Estimated by a model fitted to DFT

silicon, one Cl atom in an interstitial position adjacent to one Co atom in an interstitial position | ML-predicted HSE06 | fixed-charge binding energy for Cl_i(0) + Co_i(+1) → Cl_i–Co_i(+1): 0.5 eV
InGaZnO4 in P2/m, interstitial Be next to substitutional Ta on the Zn site, an ordered alloy | surrogate HSE06 | fixed-charge binding energy (q = +2): -0.41 eV
4H-SiC, substitutional Al on the C sublattice next to an extra, interstitial Li atom | ML-estimated HSE06 | binding energy (positive if they attract) (between neutral defects): 2.87 eV
wurtzite AlN in P63mc, complex of Hf substituting for Al and Ta occupying one Al site at nearest-neighbour separation | ML-HSE06 | neutral complex dissociation energy: 1.28 eV
zinc-blende GaP, one O atom in place of a host P atom in the first coordination shell of a single F atom replacing P | ML-predicted HSE06 | fixed-charge binding energy (q = -1): 0.86 eV
bulk 2H-WS2, 1NN complex of substitutional Na on the W site with one I atom in place of a host S atom | estimated HSE06 | binding energy when E_F lies at the valence band's top: 1.14 eV
rock-salt MgO, Li on Mg's site next to N on O's site | estimated HSE06 | binding energy (positive if they attract) (Fermi level at the conduction band's bottom): -0.65 eV
zinc-blende InP in F-43m, Co interstitial adjacent to the Hf-on-In substitution | ML-HSE06 | association energy for Hf_In(+1) + Co_i(+1) → Hf_In–Co_i(+2): -0.28 eV